The numbers that follow are not calculations or measurements: all are machine-learned estimates of what the specified method would give. Some random noise has been added.

Evaluating the sequential binding energy (energy with which the preformed neutral cluster holds one further neutral interstitial) for an extra Pd atom between lattice sites bound to a vacancy decorated with four Sb on adjacent substitutional sites in Ge with ML-estimated HSE06 gives 1.3 eV.
The value we adopt for the ML-estimated HSE06 binding energy (neutral pair relative to its separate neutral parts, positive if bound) of the first-neighbour pair formed by the Sc-on-Mo substitution and a single Cr adatom in monolayer MoS2 is 2.2 eV.
With exchange and correlation described by ML-estimated HSE06, the neutral binding energy (referenced to the two isolated neutral defects, positive if pairing is favoured) for the first-neighbour pair formed by one As atom in place of a host O atom and C occupying one O site in SnO is about 0.45 eV.
Within the ML-estimated r2SCAN approximation, the relaxed work of separation for the Ir(111)/rhombohedral MoB2-type MoB2(10-14) boundary decorated with B at a coverage of 3/4 ML (remark: not checked against measurements) takes the value about 3.4 J/m2.
Method: ML-estimated HSE06; property: defect-pair binding energy; structure: the 1NN complex of an interstitial Pd atom with vanadium occupying one Si site in silicon (remark: all defects neutral); value: about 1.48 eV.
The ML-estimated HSE06 data give the trap binding energy (last interstitial only, all species neutral, positive if trapped) for one H atom in an interstitial position added to the vacancy-centred Te3V cluster in Si (Fd-3m) as 2.7 eV.
In the case of Pt(001) on wurtzite-type ZnO(10-10) with F at an areal density of 2.4 nm^-2 trapped beneath the film (remark: not checked against measurements), the relaxed work of separation (cost per unit area of detaching the film, with the impurity on the more favourable face) from ML-estimated r2SCAN is 0.9 J/m2.
